| crystal | functional | remark | predicted Tauc gap [eV] |
|---|---|---|---|
| amorphous Sb76In12Ga9La3 oxide | ML-r²SCAN with HSE06's shift | a learned potential made the glass; this method failed a lab check | 2.82 |
| amorphous Se₇₉Sb₁₄Sn₇ | ML-r²SCAN with HSE06's shift | a learned potential made the glass; this method failed a lab check | 1.22 |
| amorphous Si₀.₅₅B₀.₂₆Ca₀.₁₉O₁.₅₁N₀.₁₁ | ML-r²SCAN with HSE06's shift | a learned potential made the glass; this method failed a lab check | 6.36 |
| amorphous Ge59Zr29La12 oxide | ML-r²SCAN with HSE06's shift | a learned potential made the glass; this method failed a lab check | 5.11 |
| amorphous Ti81Sr10Mo6La3 oxide | ML-r²SCAN with HSE06's shift | a learned potential made the glass; this method failed a lab check | 4.03 |
| amorphous Zn₃₈Se₂₇Ge₂₆As₉ | ML-r²SCAN with HSE06's shift | a learned potential made the glass; this method failed a lab check | 1.07 |
| amorphous Si83Ge17 oxynitride with 35% N | ML-r²SCAN with HSE06's shift | a learned potential made the glass; this method failed a lab check | 4.66 |
| amorphous Si57La28Ti15 oxide | ML-r²SCAN with HSE06's shift | a learned potential made the glass; this method failed a lab check | 4.64 |
| amorphous As₅₃S₄₇ | ML-r²SCAN with HSE06's shift | a learned potential made the glass; this method failed a lab check | 1.70 |
| amorphous K₂O-TiO₂ (40 mol% TiO₂, balance K₂O) | ML-r²SCAN with HSE06's shift | a learned potential made the glass; this method failed a lab check | 4.14 |
| amorphous Si₅₃S₂₉Te₁₈ | ML-r²SCAN with HSE06's shift | a learned potential made the glass; this method failed a lab check | 1.58 |
| amorphous SiO₂-P₂O₅-Al₂O₃ (15.1 mol% P₂O₅ and 10.7 mol% Al₂O₃, balance SiO₂) | ML-r²SCAN with HSE06's shift | a learned potential made the glass; this method failed a lab check | 7.46 |